| Formula | Space group | System | Functional | Remark | Result |
|---|---|---|---|---|---|
| CsK3Cd2Ge2 | I4mm, #107 | (110) facet, from the bulk band edges | ML-r2SCAN+rVV10 | - | ionization potential 2.3 eV |
| Pd8Ni2Si | C2/m, #12 | - | ML-r2SCAN meta-GGA | - | estimated band gap 0.0 eV |
| junction between PbHfO3 and K0.5Na0.5NbO3 (substrate: Ca0.5Pb0.5Zr0.75Ti0.25O3(001)) | - | - | an ML model of a dielectric-dependent hybrid + spin-orbit coupling | this method failed a lab check | electron barrier from the first layer into the second -0.9 eV |
| MgNiTeS | P21/c, #14 | magnesium-on-nickel antisite | ML-r2SCAN with HSE06 band edges | further charges may be stable | transition level above valence band (+1/0) 0.2 eV |
| SrMnIn4·3H2O | P63mc, #186 | - | ML-HSE06 hybrid DFT | - | electronic permittivity 6.3 |
| Ba3NF3 | P21/m, #11 | germanium on the nitrogen site | ML-HSE06 hybrid DFT | further charges may be stable | transition level above valence band (+1/0) 1.1 eV |
| Ni3N2 | P3m1 | - | ML-r2SCAN meta-GGA | - | estimated band gap 0.0 eV |
| Cd5Mn2Fe8Ga6S28 | P1, #1 | - | ML-r2SCAN+rVV10 | - | mean lattice thermal conductivity with one isotope of each element at 300 K by the Boltzmann equation in r2SCAN 4 W/(m K) |